# Estimates from a network trained on simulations for known or invented materials

1. amorphous Ge49Si30Zn21 oxide: ML-DFT (r2SCAN) (remark: a learned potential made the glass) static dielectric constant 6.4
2. amorphous B54Si38Se8 oxide: ML-DFT (r2SCAN) (remark: a learned potential made the glass) static dielectric constant 3.8
3. amorphous Sr60Na40 oxynitride with 17% N: ML-DFT (r2SCAN) (remark: a learned potential made the glass) static dielectric constant 14
4. Al₀.₅₄Te₀.₂₄Se₀.₂₂ glass: ML-DFT (r2SCAN) (remark: a learned potential made the glass) static dielectric constant 11
5. In₀.₇₁Mg₀.₁₉Al₀.₁O₁.₄₁ glass: ML-DFT (r2SCAN) (remark: a learned potential made the glass) static dielectric constant 14
6. Te₀.₆₇Se₀.₁₈Zn₀.₁₅ glass: ML-DFT (r2SCAN) (remark: a learned potential made the glass) static dielectric constant 28
7. amorphous Ta74Bi14Cu12 oxide: ML-DFT (r2SCAN) (remark: a learned potential made the glass) static dielectric constant 21
8. amorphous Mg53Hf47 oxynitride with 38% N: ML-DFT (r2SCAN) (remark: a learned potential made the glass) static dielectric constant 17
9. amorphous Si28H36C26N10 at 2.510 g/cm³: ML-DFT (r2SCAN) (remark: a learned potential made the glass) static dielectric constant 8
10. amorphous Lu61B39 oxide: ML-DFT (r2SCAN) (remark: a learned potential made the glass) static dielectric constant 11
11. Te₀.₄₅Ge₀.₃₅As₀.₂ glass: ML-DFT (r2SCAN) (remark: a learned potential made the glass) static dielectric constant 24
12. Ti₀.₅₇Nb₀.₂₃Bi₀.₁₆Si₀.₀₄O₂.₀₄ glass: ML-DFT (r2SCAN) (remark: a learned potential made the glass) static dielectric constant 28
13. La₀.₇₄Nb₀.₂₁Y₀.₀₅O₁.₇₁ glass: ML-DFT (r2SCAN) (remark: a learned potential made the glass) static dielectric constant 25
14. Ge₀.₇₃Te₀.₁₆Se₀.₁₁ glass: ML-DFT (r2SCAN) (remark: a learned potential made the glass) static dielectric constant 25
15. Se₀.₅As₀.₂₉S₀.₁₈Al₀.₀₃ glass: ML-DFT (r2SCAN) (remark: a learned potential made the glass) static dielectric constant 10
16. Si₀.₆₄B₀.₂₆Ti₀.₁O₁.₈₇ glass: ML-DFT (r2SCAN) (remark: a learned potential made the glass) static dielectric constant 4.2
17. Hf₀.₆₁H₀.₃₃N₀.₀₆ glass (2.708 g/cc): ML-DFT (r2SCAN) (remark: a learned potential made the glass) static dielectric constant 17
18. La₀.₇₁Ba₀.₂₂Ca₀.₀₇O₁.₃₅ glass: ML-DFT (r2SCAN) (remark: a learned potential made the glass) static dielectric constant 23
19. B₀.₅₂Bi₀.₄Ba₀.₀₈O₁.₄₆ glass: ML-DFT (r2SCAN) (remark: a learned potential made the glass) static dielectric constant 14
20. amorphous Ti73La27 oxide: ML-DFT (r2SCAN) (remark: a learned potential made the glass) static dielectric constant 29
21. In₀.₆₈Zn₀.₁₆Ge₀.₁₆O₁.₅ glass: ML-DFT (r2SCAN) (remark: a learned potential made the glass) static dielectric constant 15
22. zirconium hafnium silicon oxynitride glass (Zr₀.₅₁Hf₀.₄₁Si₀.₀₈O₁.₀₄₂N₀.₆₃₉): ML-DFT (r2SCAN) (remark: a learned potential made the glass) static dielectric constant 25
23. Se₀.₅₂S₀.₄Ge₀.₀₈ glass: ML-DFT (r2SCAN) (remark: a learned potential made the glass) static dielectric constant 6.3
24. amorphous Ag35Te36Se29: ML-DFT (r2SCAN) (remark: a learned potential made the glass) static dielectric constant 29